ML estimates.

[ML-DFT-HSE06] NbIn15Bi8Sb8 (C2): estimated band gap = 0.10 eV
[ML-DFT-HSE06] Ti4HgCa3O12 (P21/m): estimated band gap = 3.54 eV